Output of a DFT surrogate for real and hypothetical materials:

At the ML-r²SCAN level, Al₂BaIr₂W₃ (space group No. 99) shows a resistivity–mean free path product along the worst axis of 111 ×10⁻¹⁶ Ω m². At the ML-r²SCAN level, CGe₂Sc₂Ti₂ (space group No. 12) shows a resistivity–mean free path product along the worst axis of 33 ×10⁻¹⁶ Ω m². According to ML-r²SCAN, BeCu₄Ho (space group No. 187) has a resistivity–mean free path product along the worst axis of 13 ×10⁻¹⁶ Ω m². At the ML-r²SCAN level, AgMgPd₄ (space group No. 65) shows a resistivity–mean free path product along the worst axis of 13 ×10⁻¹⁶ Ω m². According to ML-r²SCAN, Mn3ZrGa12 (space group P4/mmm) has a resistivity–mean free path product along the worst axis of 22 ×10⁻¹⁶ Ω m². At the ML-r²SCAN level, Ag₂O₈Ru₃ (space group No. 166) shows a resistivity–mean free path product along the worst axis of 160 ×10⁻¹⁶ Ω m². At the ML-r²SCAN level, Nb₂Pt₃Sn (space group No. 25) shows a resistivity–mean free path product along the worst axis of 27 ×10⁻¹⁶ Ω m². At the ML-r²SCAN level, Ti12B15Ir3C7 (space group Imma) shows a resistivity–mean free path product along the worst axis of 47 ×10⁻¹⁶ Ω m².